These calculated values have been blurred a little, so none is exact.

Entry for the (Vac_Ga–In_Ga) defect complex in beta-Ga2O3 (remark: In_Ga–v_Ga can rearrange into a lower defect; v_Ga can rearrange into a lower defect): approximate hybrid DFT (HSE06) association energy (positive = bound) for In_Ga^0 + Vac_Ga^-1 ⇌ (In_Ga–Vac_Ga)^-1 = about 0.45 eV.
Approximate PBE0 predicts the association energy (positive = bound) for In_Sn^0 + In_Sn^0 ⇌ (In_Sn–In_Sn)^0 for In on Sn's site next to In on Sn's site in rutile SnO2 (P42/mnm) to be about 0.3 eV.
For the (Ti_Mg–F_O) defect complex in MgO, approximate DFT (r2SCAN) gives the association energy (positive = bound) for F_O^+1 + Ti_Mg^0 ⇌ (F_O–Ti_Mg)^+1 as 0.06 eV.
When the (Li_Ga–C_O) defect complex in monoclinic Ga2O3 (remark: C_O–Li_Ga(-2) has rearranged away from the named sites) is treated with approximate PBE0, the association energy (positive = bound) for C_O^0 + Li_Ga^-2 ⇌ (C_O–Li_Ga)^-2 is about -0.4 eV.
As for the (F_O–C_O) defect complex in quartz (SiO2) (P3221) (remark: C_O–F_O(0) has rearranged away from the named sites), the association energy (positive = bound) for Fermi energy at mid-gap with approximate hybrid DFT (HSE06) comes out at 2.97 eV.
Evaluating the association energy (positive = bound) for Fermi energy at the conduction band edge for the (Ga_Sn–F_O) defect complex in tetragonal SnO with approximate hybrid DFT (HSE06) gives about -0.05 eV.
The approximate DFT (r2SCAN) association energy (positive = bound) for P_Si^+1 + Sn_Si^-1 ⇌ (P_Si–Sn_Si)^0 for the (Sn_Si–P_Si) defect complex in α-quartz SiO2 is 1.38 eV.
With the approximate PBE0 functional, the association energy (positive = bound) for C_O^-2 + Mg_Hf^-2 ⇌ (C_O–Mg_Hf)^-4 for C on O's site next to Mg on Hf's site in HfZrO4 (Pc, an ordered alloy) works out to -1.24 eV.
For the (Si_As–Be_B) defect complex in cubic BAs, the approximate hybrid DFT (HSE06) association energy (positive = bound) for Be_B^-1 + Si_As^-1 ⇌ (Be_B–Si_As)^-2 is about -0.90 eV.
Estimated association energy (positive = bound) for Fermi energy at the conduction band edge for Be on Ga's site next to Zn on Ga's site in β-Ga2O3 (C2/m) (approximate hybrid DFT (HSE06)): -0.12 eV.
At the approximate DFT (r2SCAN) level, the association energy (positive = bound) for Li_Ga^-2 + S_N^+1 ⇌ (Li_Ga–S_N)^-1 for Li on Ga's site next to S on N's site in wurtzite GaN (P63mc) is 1.4 eV.
Using approximate hybrid DFT (HSE06), we find that the association energy (positive = bound) for Fermi level at the host's own trapped hole's level for the (Sr_Hf–Lu_Hf) defect complex in monoclinic HfO2 (remark: the host may rearrange around Lu_Hf–Sr_Hf(+2); the host may rearrange around Sr_Hf(+2)) is about 0.0 eV.
